Surrogate-model predictions

Formula; Symmetry; Case; Method; Remark; Result
wurtzite GaN; -; Mn interstitial carrying total charge +1; estimated r2SCAN; -; long-range migration barrier 1.15 eV
monoclinic ZrO2; P21/c; Nb on Zr's site next to interstitial K; ML-predicted HSE06; shallow levels aren't counted; transition level above valence band (+2/+1) 3.59 eV
Ge-I; -; Te on Ge's site next to interstitial Co; ML-estimated HSE06; shallow levels aren't counted; ε(+3/+2) measured down from the conduction band edge 0.3 eV
monoclinic HfO2; -; As_O-Si_Hf pair; ML-estimated HSE06; -; binding energy for all-neutral constituents 1.93 eV